Surrogate-model predictions for known or invented materials:

ML-r2SCAN+rVV10 with HSE06 band edges run on cubic HfC(100) on a trigonal Mg4Nb2O9(0001) substrate (remark: this method failed a lab check) finished: ΦBn = 1.8 eV
ML-r2SCAN+rVV10 with HSE06 band edges run on tetragonal Ti5Se4(110) on a cubic CdS(110) substrate (remark: this method failed a lab check) finished: ΦBn = 0.0 eV
ML-r2SCAN+rVV10 with HSE06 band edges run on hexagonal Hf(0001) on a rhombohedral BaTiO3(11-20) substrate (remark: this method failed a lab check) finished: ΦBn = 0.2 eV
ML-r2SCAN+rVV10 with HSE06 band edges run on cubic FeNi3(110) on a hexagonal MoTe2(0001) substrate (remark: this method failed a lab check) finished: ΦBn = 0.4 eV
ML-r2SCAN+rVV10 with HSE06 band edges run on hexagonal NiSb(0001) on a rhombohedral LaCuO2(01-12) substrate (remark: this method failed a lab check) finished: ΦBn = 1.4 eV
ML-r2SCAN+rVV10 with HSE06 band edges run on P63/mmc Ta2AlC(0001) on P-4m2 CdZnTe2(100) [zincblende (110)] (remark: this method failed a lab check) finished: ΦBn = 0.2 eV
ML-r2SCAN+rVV10 with HSE06 band edges run on tetragonal ZrSiSe(001) on a cubic Cs2ZrCl6(110) substrate (remark: this method failed a lab check) finished: ΦBn = 1.4 eV
ML-r2SCAN+rVV10 with HSE06 band edges run on tetragonal TiAl(101) on a rhombohedral CaCO3(10-14) substrate (remark: this method failed a lab check) finished: ΦBn = 2.5 eV